Task: estimate the ML-r2SCAN result for the (11-20) face of ThCo2Au3 [P6/mmm].
Answer: electron work function 4.37 eV

Q: What does ML-r2SCAN give for LiNdW2O8 [I-4]?
A: The electronic contribution to the dielectric constant is 3.81.

Q: What does ML-r2SCAN+rVV10 give for amorphous As20Sb8Al6Se66 (remark: a learned potential made the glass)?
A: The per-atom formation energy is -0.15 eV atom⁻¹.

Task: estimate the ML-r2SCAN and r2SCAN+rVV10 result for K2Ca2AsP [P4mm].
Answer: εs 11.1

Q: What does ML-r2SCAN+rVV10 give for a neutral vacancy on the Cl sublattice (V_Cl) in Rb4HCl3 [Cmmm] (in the chlorine-rich limit)?
A: The E_form is 4.75 eV.

Q: What does ML-r2SCAN+rVV10 with HSE06 band edges give for kesterite-type Cu2ZnSnS4(100) covered by tetragonal PbTiO3(100), fit 2?
A: The barrier height for holes going from PbTiO3 to Cu2ZnSnS4 is 0.41 eV.

Task: estimate the ML-r2SCAN+rVV10 result for amorphous Mg21.2Si17.5Al2O59.3 (remark: a learned potential made the glass).
Answer: per-atom formation energy -3.01 eV atom⁻¹

Task: estimate the ML-r2SCAN with HSE06 band edges result for I on O's site in BaGaPO [P3m1] (remark: further charges may be stable).
Answer: donor level (+1/0) above Ev 2.11 eV